Q: What does ML-DFT (r2SCAN) give for tetragonal UIrGa₃ in I4mm?
A: The bulk over shear modulus is 2.62.

Task: estimate the ML-DFT (r2SCAN) result for CuAl6Si2 in P-62m.
Answer: bulk over shear modulus 2.71

Task: estimate the ML-DFT (r2SCAN) result for tetragonal Sr₂TaAl₃GaPd₁₁ in P4̄m2.
Answer: bulk over shear modulus 2.87

Task: estimate the ML-DFT (r2SCAN) result for La2Co2Ge2C in C2/m.
Answer: bulk over shear modulus 1.79

Task: estimate the ML-r2SCAN+rVV10 result for monoclinic Tl₂TeS₂ in C2/m.
Answer: bulk over shear modulus 2.92

Task: estimate the ML-DFT (r2SCAN) result for tetragonal La₂Ni in I4/mcm.
Answer: bulk over shear modulus 4.42

Task: estimate the ML-DFT (r2SCAN) result for monoclinic Bi₆CS₅ in C2/m.
Answer: bulk over shear modulus 2.45

Q: What does ML-DFT (r2SCAN) give for Ca3Al in P4/mmm?
A: The bulk over shear modulus is 1.47.

Task: estimate the ML-r2SCAN+U result for BaFeBAs2O9 in P-1.
Answer: bulk over shear modulus 1.73

Q: What does ML-DFT (r2SCAN) give for monoclinic SrZrV₂O₈ in C2/m?
A: The bulk over shear modulus is 1.80.

Q: What does ML-DFT (r2SCAN) give for CaSc5 in F-43m?
A: The bulk over shear modulus is 1.71.

Q: What does ML-DFT (r2SCAN) give for Al2V2Se3 in C2/m?
A: The bulk over shear modulus is 1.57.

Task: estimate the ML-r2SCAN+U result for cubic GdCu₃Ru₄O₁₂ in Im3̄.
Answer: bulk over shear modulus 2.64

Task: estimate the ML-DFT (r2SCAN) result for MnFe4Ge in Cmmm.
Answer: bulk over shear modulus 2.54

Task: estimate the ML-DFT (r2SCAN) result for monoclinic Hf₂Pd₃ in C2/m.
Answer: bulk over shear modulus 3.13

Task: estimate the ML-DFT (r2SCAN) result for CsAsS in P213.
Answer: bulk over shear modulus 2.60

Task: estimate the ML-DFT (r2SCAN) result for orthorhombic ErWPd in Pnma.
Answer: bulk over shear modulus 2.76

Task: estimate the ML-DFT (r2SCAN) result for monoclinic Zn₃OS₂ in Cc.
Answer: bulk over shear modulus 2.55

Q: What does ML-r2SCAN+rVV10 give for trigonal Pa₂NbInBr₆Cl₆ in P312?
A: The bulk over shear modulus is 2.51.

Task: estimate the ML-DFT (r2SCAN) result for hexagonal Co₆P in P6̄.
Answer: bulk over shear modulus 2.63

Task: estimate the ML-DFT (r2SCAN) result for tetragonal Ti₂VAl₂ in P4/mbm.
Answer: bulk over shear modulus 1.43

Q: What does ML-DFT (r2SCAN) give for triclinic AlCo₂PdPt₂ in P1̄?
A: The bulk over shear modulus is 2.75.

Q: What does ML-r2SCAN+rVV10 give for monoclinic InSb₂Se in P2₁/m?
A: The bulk over shear modulus is 1.84.

Task: estimate the ML-DFT (r2SCAN) result for hexagonal YAlSn in P6̄2m.
Answer: bulk over shear modulus 2.13

Task: estimate the ML-DFT (r2SCAN) result for trigonal Pt₂Co in P3̄m1.
Answer: bulk over shear modulus 2.65

Task: estimate the ML-r2SCAN+rVV10 result for BaSe in Fm-3m.
Answer: bulk over shear modulus 1.71

Q: What does ML-r2SCAN+rVV10 give for Rb2TaNb3S2Cl11 in C2/m?
A: The bulk over shear modulus is 2.00.

Q: What does ML-DFT (r2SCAN) give for Pd4SnTe5 in C2/m?
A: The bulk over shear modulus is 3.04.

Q: What does ML-DFT (r2SCAN) give for tetragonal Y₄CuRu₃ in I4/mmm?
A: The bulk over shear modulus is 2.30.

Task: estimate the ML-DFT (r2SCAN) result for Ca2CeS4 in Pbam.
Answer: bulk over shear modulus 1.91

Q: What does ML-r2SCAN+U give for orthorhombic FeSnO(AgO₃) in Pnma?
A: The bulk over shear modulus is 2.76.

Q: What does ML-DFT (r2SCAN) give for K2MgVB5O12 in P21?
A: The bulk over shear modulus is 1.72.